# Surrogate-model predictions for materials that may not exist (not calculations)

| Formula | Method | Barrier height ΦBn [eV] |
|---|---|---|
| CuZn(110) on top of Sr-terminated strontium zirconate (010) | ML-r²SCAN+rVV10 with HSE06 band edges | 2.1 |
| cobalt(0001) on top of Sr-terminated strontium zirconate (010) | ML-r²SCAN+rVV10 with HSE06 band edges | 1.8 |
| Fe(110) on BN(0001) (layered boron nitride structure) | ML-r²SCAN+rVV10 with HSE06 band edges | 2.7 |
| copper(111) on top of Hf-terminated strontium hafnate (101) | ML-r²SCAN+rVV10 with HSE06 band edges | 2.7 |
| vanadium(110) on top of quartz-type silica(0001) | ML-r²SCAN+rVV10 with HSE06 band edges | 2.2 |
| gold(111) on top of La-terminated lanthanum oxyorthosilicate (010) | ML-r²SCAN+rVV10 with HSE06 band edges | 3.4 |
| iridium(001) on top of lanthanum aluminate (10−14) | ML-r²SCAN+rVV10 with HSE06 band edges | 2.2 |
| nickel monoaluminide (110) on top of zinc oxide (11−20) | ML-r²SCAN+rVV10 with HSE06 band edges | -0.1 |
| CuAu(101) on top of Sr-terminated strontium hafnate (101) | ML-r²SCAN+rVV10 with HSE06 band edges | 3.0 |
| Sr(001) on YVO4(100) (zircon structure) | ML-r²SCAN+rVV10 with HSE06 band edges | 0.1 |
| titanium nitride (001) on top of lithium oxide (110) | ML-r²SCAN+rVV10 with HSE06 band edges | 2.6 |
| Re(0001) on KBr(001) (rock salt structure) | ML-r²SCAN+rVV10 with HSE06 band edges | 2.2 |